Read every value below as a machine-learned estimate of what the stated method would give, not as a calculation or measurement. Some random noise has been added.

Property: pair binding energy (neutral charge states, negative if unbound); system: the B interstitial paired with the O vacancy at nearest-neighbour distance in HfO2 (P21/c); surrogate HSE06 value: 1.3 eV.
Surrogate r2SCAN | the Fe_i defect at the SiGe(001) face beneath a layer of amorphous HfO1.22N0.52 (remark: an idealized interface; a learned potential made the glass) | segregation energy per dopant atom | -0.63 eV
For a system consisting of the Be2Mg2V complex in germanium (remark: all defects neutral), the surrogate HSE06 overall binding energy is about 2.9 eV.
What does surrogate HSE06 give for the association energy (energy released on pairing, with all species neutral) of the 1NN complex of the Pt-on-In substitution with one Te atom in place of a host O atom in In2O3 (Ia-3)? 0.46 eV.
In the surrogate HSE06 description of the 1NN complex of a substitutional Zr atom with the Al-on-Si substitution in silicon, the pair dissociation energy (energy needed to split the neutral pair into isolated neutral defects) is 0.2 eV.
The table lists the surrogate r2SCAN relaxed work of adhesion for W(110) deposited over Cr impurities at 8.8e14 cm⁻² on bixbyite-type Sc2O3(110) (remark: not checked against measurements) as 2.2 J/m2.
Surrogate r2SCAN predicts the interfacial dopant segregation energy for a single Cu interstitial sitting between the NbGe2 film and the Si(001) surface (remark: an idealized interface) to be -1.68 eV.
Next is an extra Pd atom between lattice sites immediately neighbouring a substitutional In atom in Si (remark: all defects neutral), where surrogate HSE06 puts the pairwise binding energy at 1.2 eV.
The pair dissociation energy (energy needed to split the neutral pair into isolated neutral defects) for a complex of Ca on the Ge sublattice and one F atom in place of a host Ge atom at nearest-neighbour separation in germanium, according to surrogate HSE06, is about 3.1 eV.
